- LiMoO₆P (Pna2₁, #33): ML-r²SCAN static dielectric constant 11.4
- CrZrSr₂O₆ (I4/mmm, #139): ML-r²SCAN+U and HSE06 electronic permittivity 4.96